{"compound": "BiOCl(001) (P4/nmm)/LiCl(100) (Fm-3m) heterojunction", "method": "ML-r²SCAN+rVV10 with HSE06 band edges", "band offset VBM(BiOCl) − VBM(LiCl) [eV]": -0.5}
{"compound": "Cu2O(110) (Pn-3m)/MoS2(0001) (P6_3/mmc) heterojunction", "method": "ML-r²SCAN+rVV10 with HSE06 band edges", "band offset VBM(Cu2O) − VBM(MoS2) [eV]": 0.3}
{"compound": "Cu2ZnSnSe4(100) (I-4)/Ga2O3(100) (C2/m) heterojunction", "method": "ML-r²SCAN+rVV10 with HSE06 band edges", "band offset VBM(Cu2ZnSnSe4) − VBM(Ga2O3) [eV]": 2.1}
{"compound": "CaO(100) (Fm-3m)/AlAs(110) (F-43m) heterojunction", "method": "ML-r²SCAN+rVV10 with HSE06 band edges", "band offset VBM(CaO) − VBM(AlAs) [eV]": -2.0}
{"compound": "ZnGeN2(010) (Pna2_1)/GaAs(110) (F-43m) heterojunction", "method": "ML-r²SCAN+rVV10 with HSE06 band edges", "band offset VBM(ZnGeN2) − VBM(GaAs) [eV]": -1.6}
{"compound": "HfSe3(001) (P2_1/m)/HfO2(010) (Pbca) heterojunction", "method": "ML-r²SCAN+rVV10 with HSE06 band edges", "band offset VBM(HfSe3) − VBM(HfO2) [eV]": 2.3}
{"compound": "Sc2Te3(001) (Fddd)/Sm2O2Te(101) (I4/mmm) heterojunction", "method": "ML-r²SCAN+rVV10 with HSE06 band edges", "remark": "4f levels left out", "band offset VBM(Sc2Te3) − VBM(Sm2O2Te) [eV]": 0.5}
{"compound": "AlAs(110) (F-43m)/BaSnO3(100) (Pm-3m) heterojunction, coincidence cell 3", "method": "ML-r²SCAN+rVV10 with HSE06 band edges", "band offset VBM(AlAs) − VBM(BaSnO3) [eV]": 2.4}
{"compound": "InS(010) (Pnnm)/CuInSe2(101) (I-42d) heterojunction", "method": "ML-r²SCAN+rVV10 with HSE06 band edges", "band offset VBM(InS) − VBM(CuInSe2) [eV]": -0.6}
{"compound": "Fm-3m SrO(100) on Pnnm OsAs2(010)", "method": "ML-r²SCAN+rVV10 with HSE06 band edges", "band offset VBM(SrO) − VBM(OsAs2) [eV]": -0.1}
{"compound": "LaSeF(10-10) (P6_3/mmc)/BaTiO3(100) (Amm2) heterojunction, coincidence cell 2", "method": "ML-r²SCAN+rVV10 with HSE06 band edges", "band offset VBM(LaSeF) − VBM(BaTiO3) [eV]": 1.7}
{"compound": "BaTiO3(100) (Amm2)/AgScSe2(10-10) (P-3m1) heterojunction", "method": "ML-r²SCAN+rVV10 with HSE06 band edges", "band offset VBM(BaTiO3) − VBM(AgScSe2) [eV]": -2.6}